{"formula": "zinc cobalt fluoride (Zn2CoF6)", "sg": "R3", "case": "(02-21)-oriented surface, from the bulk band edges", "xc": "ML-HSE", "ionization energy [eV]": 8.40}
{"formula": "calcium ruthenium oxide (Ca2Ru3O8)", "sg": "C2/m", "case": "(1 1 0)-oriented surface, from the bulk band edges", "xc": "ML-r²SCAN", "ionization energy [eV]": 4.65}
{"formula": "magnesium iron oxide (Mg7Fe2O9)", "sg": "C2", "case": "(2 0 -1)-oriented surface, from the bulk band edges", "xc": "ML-HSE", "ionization energy [eV]": 4.09}
{"formula": "barium magnesium oxide (BaMgO2)", "sg": "Cmcm", "case": "(0 0 1)-oriented surface, from the bulk band edges", "xc": "ML-r²SCAN", "ionization energy [eV]": 4.69}